{"compound": "SrGdAgSe2S", "space_group": "Cmcm, No. 63", "method": "ML-hybrid DFT (HSE06)", "estimated Eg [eV]": 2.25}
{"compound": "Ca4Si3GePd4", "space_group": "P-6m2", "method": "ML-hybrid DFT (HSE06)", "estimated Eg [eV]": 0.00}
{"compound": "CaIn2VF6", "space_group": "Pmmn, No. 59", "method": "ML-hybrid DFT (HSE06)", "estimated Eg [eV]": 2.08}
{"compound": "CsLaSnSe3", "space_group": "P21/m, No. 11", "method": "ML-hybrid DFT (HSE06)", "estimated Eg [eV]": 1.63}